Estimates, from a fitted model

Columns: ML-estimated energy gap [eV]; ML-estimated enthalpy of formation [eV atom⁻¹]
Ba$_{14}$GdBiSe$_{15}$S$_2$ is 2.3 -2.1
Eu$_6$V$_6$S$_{17}$ is 0.69 -1.7
CuO3I is 2.3 -0.59
Gd$_2$Sn$_2$S$_7$ is 1.6 -1.4
Na$_{1.94}$Cs$_{0.06}$O$_2$ is 3.0 -1.3
Ga$_{0.8}$Sb$_{1.2}$Se$_{0.3}$ is 0.59 -0.29
Co$_{0.8}$Mn$_{0.2}$O$_2$ is 0.58 -1.2
H2Sn(InO3)2 is 3.4 -1.7
Sn0.95Si0.05Se2 is 1.2 -0.42
NaSm(IS$_3$)$_2$ is 2.0 -0.8
CaMnH$_9$ is 2.8 -0.15
Fe$_2$PdO$_3$F$_2$ is 1.7 -1.7
Ag$_2$SrSiSe$_4$ is 1.6 -0.9
MgMo$_{0.3}$W$_{0.7}$O$_4$ is 3.7 -2.6
KCr$_2$SbGeP$_2$ is 0.61 -0.37
W$_{0.95}$Mo$_{0.05}$O$_2$ is 1.0 -2.1